Estimated by a model fitted to DFT

ML-estimated r2SCAN+rVV10 run on ZrPtGe(001) [Pnma]/NbSi₂(101̄1) [P6₂22] finished: W_sep = 3.3 J/m²
ML-estimated r2SCAN+rVV10 run on I41md TaP(001) on P4/nmm ZrS(001) finished: W_sep = 2.84 J/m²